Calculated results with some random noise added

[approximate hybrid DFT (HSE06)] sapphire (Al₂O₃), complex of a nitrogen atom occupying an oxygen lattice site and an oxygen-site vacancy: trap level Et − Ev (+1/0) = 3.74 eV
[approximate hybrid DFT (HSE06)] monoclinic HfO2 [P21/c], Ba on Hf's site next to interstitial Cu: binding energy (Ba_Hf′ + Cuᵢ•• -> (Ba_Hf-Cuᵢ)•, energy cost of separating the pair) = 0.83 eV
[approximate hybrid DFT (HSE06)] AlN, complex of a sulfur atom occupying a nitrogen lattice site and a titanium atom occupying an aluminum lattice site: binding energy (neutral pair from neutral constituents, energy cost of separating the pair) = 2.17 eV
[approximate DFT (r2SCAN)] NiSi₂ [No. 225], Cᵢ migration, fluorite-type: Em (3D) = 1.11 eV